Calculated results with some random noise added

When a single N interstitial and a single N interstitial side by side in baddeleyite-type HfO2 is calculated with approximate HSE06, the transition level for +4/+2 relative to the VBM is 1.03 eV.

When Al on Hf's site next to La on Zr's site in HfZrO4 [Pc] (an ordered alloy) is calculated with approximate HSE06 (remark: Al_Hf–La_Zr(0) can rearrange into a lower defect; the host may rearrange around Al_Hf–La_Zr(0); Al_Hf–La_Zr can rearrange into a lower defect), the position of the 0/-2 level above the VBM is 1.45 eV.

We ran approximate HSE06 on Zr occupying one Ga site directly beside substitutional Ge on the Ga site in beta-Ga2O3 [C2/m] (remark: at or just beyond a band edge in HSE06) and found that its thermodynamic +2/0 level above the valence band is 4.59 eV.

We ran approximate HSE06 on the Ga_Al-V_Al complex in wurtzite AlN [P63mc] (remark: Ga_Al–v_Al can rearrange into a lower defect) and found that its ε(-2/-3) above the valence band maximum is 2.48 eV.